{"formula": "W3Ge2O13", "sg": "P31m, no. 157", "xc": "ML-r2SCAN+U, of the electrons alone, at long wavelengths", "refractive index": 1.93}